Estimates from a network trained on simulations for known or invented materials (not first-principles results)

We ran ML-r²SCAN on La8CoPt2Ta [P2/m, no. 10] and found that its unscreened plasma energy (minimum over polarisation directions) is 1.96 eV. When Ti2Sn2Ag [I4/mmm, no. 139] is calculated with ML-r²SCAN, the unscreened plasma energy (minimum over polarisation directions) is 2.12 eV. When La14Nb6AgC14S15 [Amm2, no. 38] is calculated with ML-r²SCAN, the unscreened plasma energy (minimum over polarisation directions) is 0.34 eV. When Zr5ZnAl4 [P4/mmm] is calculated with ML-r²SCAN, the unscreened plasma energy (minimum over polarisation directions) is 3.22 eV. We ran ML-r²SCAN on Sr2Ga4Si6RuRh12 [Pmma, no. 51] and found that its unscreened plasma energy (minimum over polarisation directions) is 1.57 eV. When CoNi2Bi [P4/mmm, no. 123] is calculated with ML-r²SCAN, the unscreened plasma energy (minimum over polarisation directions) is 3.52 eV. We ran ML-r²SCAN on Ba2PdP2 [C2/m, no. 12] and found that its unscreened plasma energy (minimum over polarisation directions) is 0.84 eV. We ran ML-r²SCAN on La11Al2Sn18Rh14 [I-42m, no. 121] and found that its unscreened plasma energy (minimum over polarisation directions) is 1.71 eV. When Sc3Zr2S8 [C2/m] is calculated with ML-r²SCAN, the unscreened plasma energy (minimum over polarisation directions) is 1.16 eV. When YFeIn6 [P4/mmm] is calculated with ML-r²SCAN, the unscreened plasma energy (minimum over polarisation directions) is 3.81 eV. When Y4BTe2S [I-4m2, no. 119] is calculated with ML-r²SCAN, the unscreened plasma energy (minimum over polarisation directions) is 2.25 eV. When YNi2Ge3 [I4/mmm, no. 139] is calculated with ML-r²SCAN, the unscreened plasma energy (minimum over polarisation directions) is 2.96 eV.